According to ML-DFT-r2SCAN, CuHf2O5 (Ccce) has a vibrational Helmholtz free energy at 298 K of 35 meV per atom. According to ML-r2SCAN+rVV10 with HSE06 band edges, the SrO2(001)/CuGaS2(101) interface has a barrier height for electrons going from CuGaS2 to SrO2 of 1.47 eV. At the ML-r2SCAN, of the electrons alone, at long wavelengths level, Ba2YSb3Te8 (C2/m) shows a refr. index of 3.62. According to ML-r2SCAN+U, MgCrFe2P5O17 (Pm) has a pressure coefficient of the band gap dE_g/dP of -6 meV/GPa. According to ML-DFT-r2SCAN, CaZnSi2Sb4 (I-4) has an energy offset between the first and second valence bands of 0.416 eV. According to ML-DFT-r2SCAN, Y11Al3TeS20 (P3m1) (for T = 300 K) has a lattice thermal conductivity including grain-boundary scattering (100 nm grains) of 1.44 W/m·K. At the ML-DFT-r2SCAN level, CaMgAuGe2 (I-4m2) (remark: probably metallic, and in good metals electrons carry most of the heat) shows an amorphous limit of the lattice thermal conductivity of 0.684 W/m·K. At the ML-DFT-r2SCAN level, Nb2Zn3Co6Ir (P-6) shows an absorptance averaged over the solar spectrum in the opaque limit of 39.9 %. According to ML-r2SCAN+U, BaSrTi4P13O24 (P-1) has a stiffness coefficient c12 of 23 GPa. According to ML-r2SCAN+rVV10, NiZnSi (I4/mmm) has a density of 6.37 g/cm3. According to ML-DFT-r2SCAN, BaCaBiSbO6 (P-1) has a hole DOS effective mass of 2.53 m₀. According to ML-r2SCAN+rVV10 shifted to the HSE06 gap, C17H8V2F4O2 (P-1) has an index of refraction at 589 nm of 2.05. According to ML-DFT-r2SCAN, BaNa8Sr3Sn4Se16 (R3c) has an estimated minimum direct energy gap of 2.15 eV. At the ML-r2SCAN+rVV10 level, K2MgF4 (Pbam) shows an electron density-of-states effective mass of 0.56 m₀. At the ML-r2SCAN+rVV10 level, V3Cu3Sb4 (P4/mmm) shows a max. atomic moment of 1.88 Bohr magnetons. According to ML-DFT-HSE06, BaNbCdCoO6 (C2/m) has an estimated Eg^SOC of 3.10 eV.